Surrogate-model predictions

| crystal | space group | case | theory | remark | result |
|---|---|---|---|---|---|
| HfO2 | Pca21 | C on Hf's site next to interstitial H | estimated HSE06 | shallow levels aren't counted | CBM-referenced depth of ε(-1/-3) 1.41 eV |
| α-Al2O3 | R-3c | missing Al atom paired with an extra, interstitial O atom | surrogate HSE06 | shallow levels aren't counted | -1/-2 transition level relative to the CBM (downward) 5.7 eV |
| hafnon (HfSiO4) | - | nearest-neighbour configuration of an extra Cu atom between lattice sites and one P atom in place of a host Hf atom | surrogate HSE06 | shallow levels aren't counted | E_C − ε(+2/0) 3.5 eV |
| crystalline InGaZnO4, with Ga and Zn ordered in rows | - | Sn-on-Ga substitution next to the Nb_Ga substitutional defect | surrogate HSE06 | shallow levels aren't counted | ε(+2/+1) measured down from the conduction band edge 0 eV |